ML estimates for possibly hypothetical materials (not calculations)

ML-r²SCAN gives an YIn2O4(110) slab (C2/c) (from the bulk band edges) an ionisation energy of 4.8 eV.

ML-HSE gives RbBa2ScO4 (R-3m) a predicted bandgap energy of 4.0 eV.